Estimated by a model fitted to DFT

1. cubic Sc2O3 (space group Ia-3), Al on Sc's site next to Cd on Sc's site: ML-HSE06 complex binding energy for Al<sub>Sc</sub><sup>×</sup> + Cd<sub>Sc</sub><sup>•</sup> → (Al<sub>Sc</sub>–Cd<sub>Sc</sub>)<sup>•</sup> (isolated defects minus complex) 0.5 eV
2. α-quartz SiO<sub>2</sub> (space group P3<sub>2</sub>21, trigonal), Se atom occupying an O lattice site adjacent to a N atom occupying an O lattice site: estimated HSE06 complex binding energy for N<sub>O</sub><sup>•</sup> + Se<sub>O</sub><sup>•</sup> → (N<sub>O</sub>–Se<sub>O</sub>)<sup>••</sup> (isolated defects minus complex) 1.52 eV
3. w-AlN, interstitial Fe atom adjacent to a Hf atom occupying an Al lattice site: surrogate HSE06 complex binding energy for neutral pair from neutral constituents (isolated defects minus complex) 0.84 eV
4. WC-type TaN, Mg–vacancy pair moving on the N sublattice: estimated r²SCAN migration barrier 4.69 eV
5. rutile TiO<sub>2</sub>, S atom occupying an O lattice site adjacent to a Be atom occupying a Ti lattice site: ML-HSE06 (remark: shallow levels aren't counted) (2+/0) CTL above the VBM 1.65 eV
6. rock-salt MgO, N atom occupying an O lattice site adjacent to a Fe atom occupying a Mg lattice site: ML-predicted HSE06 (remark: shallow levels aren't counted) (2+/+) CTL above the VBM 0.37 eV
7. diamond cubic Si (space group Fd-3m, cubic), Ag on a lattice site adjacent to Ag on a lattice site: estimated HSE06 complex binding energy for Ag<sub>Si</sub>′ + Ag<sub>Si</sub>′ → (Ag<sub>Si</sub>–Ag<sub>Si</sub>)′′ (isolated defects minus complex) 1.55 eV
8. BN (space group P63/mmc), Cu migration by the interstitial mechanism, hexagonal, charge +2: ML-r²SCAN migration barrier 0.25 eV
9. GaAs (space group F-43m), O migration by the interstitial mechanism, zinc-blende, charge 0: estimated HSE06 migration barrier 2.05 eV
10. wurtzite ZnO, interstitial As diffusion, +1 charge state: ML-estimated r²SCAN migration barrier 0.86 eV
11. Si<sub>2</sub>N<sub>2</sub>O (space group Cmc2<sub>1</sub>, orthorhombic), Zn atom occupying a Si lattice site adjacent to a F atom occupying an O lattice site: ML-HSE06 complex binding energy for F<sub>O</sub><sup>•</sup> + Zn<sub>Si</sub>′ → (F<sub>O</sub>–Zn<sub>Si</sub>)<sup>×</sup> (isolated defects minus complex) 2.02 eV
12. hcp Co, Be–vacancy pair moving on the Co sublattice: ML-r²SCAN migration barrier 0.66 eV
13. bixbyite In<sub>2</sub>O<sub>3</sub>, interstitial F atom adjacent to a La atom occupying an In lattice site: estimated HSE06 (remark: shallow levels aren't counted) acceptor ionization energy (0/-) 0.99 eV
14. alpha-Al<sub>2</sub>O<sub>3</sub> (space group R-3c, rhombohedral), C atom occupying an Al lattice site adjacent to a Be atom occupying an Al lattice site: ML-predicted HSE06 complex binding energy for E<sub>F</sub> = E<sub>v</sub> + E<sub>g</sub>/2 (isolated defects minus complex) 1.01 eV
15. zinc-blende ZnSe, interstitial Cr diffusion, +1 charge state: ML-estimated r²SCAN migration barrier 0.42 eV
16. 4H-SiC (space group P6<sub>3</sub>mc, hexagonal), Ti atom occupying a Si lattice site adjacent to an Au atom occupying a C lattice site: estimated HSE06 complex binding energy for Au<sub>C</sub><sup>•</sup> + Ti<sub>Si</sub><sup>×</sup> → (Au<sub>C</sub>–Ti<sub>Si</sub>)<sup>•</sup> (isolated defects minus complex) 0.96 eV
17. monoclinic HfO2 (space group P21/c), Al on Hf's site next to interstitial K: ML-HSE06 (remark: shallow levels aren't counted) (+/0) CTL above the VBM 0.62 eV
18. zinc-blende GaP (space group F-43m), Be on Ga's site next to C on P's site: ML-HSE06 complex binding energy for Be<sub>Ga</sub>′ + C<sub>P</sub>′ + 3 h⁺ → (Be<sub>Ga</sub>–C<sub>P</sub>)<sup>•</sup> (isolated defects minus complex) -0.38 eV
19. ZrO2 (space group P42/nmc), Sn migration by the interstitial mechanism, tetragonal, charge 0: ML-predicted HSE06 migration barrier 1.1 eV
20. C (space group Fd-3m, cubic), Se on a lattice site adjacent to B on a lattice site: estimated HSE06 complex binding energy for neutral pair from neutral constituents (isolated defects minus complex) 5.11 eV
21. wurtzite GaN, Cd–vacancy pair moving on the Ga sublattice, -4 charge state: ML-HSE06 migration barrier 2.23 eV
22. zircon-type HfSiO<sub>4</sub>, Zn atom occupying a Si lattice site adjacent to a B atom occupying a Si lattice site: ML-HSE06 (remark: shallow levels aren't counted) (-/2-) CTL above the VBM 1.96 eV
23. hexagonal La2O3 (space group P-3m1), vacancy of La next to interstitial Cu: ML-HSE06 (remark: shallow levels aren't counted) (-/2-) CTL above the VBM 2.7 eV
24. ZrSiO4 (space group I41/amd), W on Si's site next to W on Si's site: ML-HSE06 complex binding energy for W<sub>Si</sub><sup>•</sup> + W<sub>Si</sub><sup>••</sup> → (W<sub>Si</sub>–W<sub>Si</sub>)<sup>•••</sup> (isolated defects minus complex) -0.38 eV